Approximate values from a learned model (not simulated directly)

ML-r2SCAN+rVV10 predicts that AgMgCl3 (P-31m) has a CBM effective mass of 0.37 mₑ. ML-DFT (r2SCAN) gives Al3 Co1 Fe1 (P4mm, no. 99) a K0 of 147 GPa. ML-r2SCAN+rVV10 predicts that S1 Sc1 Se1 (Pnma, no. 62) (T/K = 300) has an isotopically pure κph of 2.99 W/m-K. ML-DFT (r2SCAN) gives Dy2Ge3O9 (P-1) (remark: 4f levels left out) an estimated energy gap of 3.95 eV. ML-r2SCAN with HSE06 band edges gives interstitial O in BaGe2O5 (Cmce) (in the growth that favours it most) (remark: further charges may be stable) a midgap formation energy of 2.99 eV. ML-hybrid DFT (HSE06) predicts that Cr4 O16 Pt1 Ti1 (R32, no. 155) has an enthalpy of formation of -1.60 eV per atom. ML-r2SCAN+rVV10 gives Cs1 Ge1 Rb1 Se3 (P-1, no. 2) a CBM effective mass of 1.42 mₑ. ML-hybrid DFT (HSE06) gives the (001) face of Co1 O8 Rb1 Se1 Te1 (P-1, no. 2) (from the bulk band edges) an ionization potential (IP) of 6.08 eV. ML-DFT (r2SCAN) predicts that the (101) face of Al1 Au3 Cu2 (Cmmm, no. 65) has a workfunction of 4.83 eV. ML-r2SCAN+rVV10 with HSE06 band edges gives a TiGe2(111) (Fddd) contact on Pd3P2S8(0001) (P-3m1) (remark: this method failed a lab check) a barrier height ΦBn of 0.47 eV. ML-r2SCAN+rVV10 gives C11H16BrN (P2_1, no. 4) a mh* of 9.6 mₑ. ML-DFT (r2SCAN) predicts that Ge3 Ru2 Th4 (C2/m, no. 12) has an estimated energy gap of 0.00 eV. ML-r2SCAN with HSE06's shift gives amorphous Sn0.58Si0.42O0.651N0.899 (remark: a learned potential made the glass; this method failed a lab check) an estimated optical gap E_opt from Tauc extrapolation of 2.60 eV. ML-hybrid DFT (HSE06) gives La1 N1 O4 (Aem2, no. 39) an estimated energy gap of 4.46 eV. ML-r2SCAN+rVV10 predicts that FeSnHgAs2Os (R3m) has an elastic shear modulus of 25.7 GPa. ML-DFT (r2SCAN) predicts that the (101) face of Hf2 Re2 Ta1 Y1 (C2/m, no. 12) has a workfunction of 3.63 eV. ML-DFT (r2SCAN) predicts that the (10-14) face of Bi1 Ti2 Zn3 (P6_3/mmc, no. 194) has a workfunction of 4.09 eV. ML-DFT (r2SCAN) gives the (31-2) face of Re1 Zr8 (C2/m, no. 12) a workfunction of 3.98 eV. an ML model of a dielectric-dependent hybrid+SOC predicts that the junction between β-Al0.5In0.25Ga1.25O3 and β-AlGaO3, (001) orientation, at the in-plane lattice constant of β-Al0.75In0.25GaO3 (remark: this method failed a lab check) has a band offset VBM(β-Al0.5In0.25Ga1.25O3) − VBM(β-AlGaO3) of 0.17 eV. an ML model of the study of adsorption in HSE06+D4 (starting from r2SCAN's structures) predicts that the (011) face of Ag1 O9 P3 Sr1 (P-1, no. 2) has a HSE06-D4 Ead of H of 1.00 eV. an ML model of a dielectric-dependent hybrid+SOC gives β-Ga2O3/β-AlGaO3 on β-Al0.25In0.25Ga1.5O3(001) (remark: this method failed a lab check) a band offset CBM(β-AlGaO3) − CBM(β-Ga2O3) of 0.87 eV. ML-hybrid DFT (HSE06) predicts that interstitial Mg in Sr2Mg3F10 (C2/m) (remark: further charges may be stable) has a transition level ε(+/0) measured from the VBM of 8.32 eV. ML-r2SCAN+U predicts that Bi1 Co1 O8 P2 (P-3m1, no. 164) has an orientation-averaged linear expansion coefficient α(300 K) of 7.9 ppm/K. ML-DFT (r2SCAN) gives C1 Mo4 Ni2 (Fd-3m, no. 227) a plasma frequency of 3.45 eV.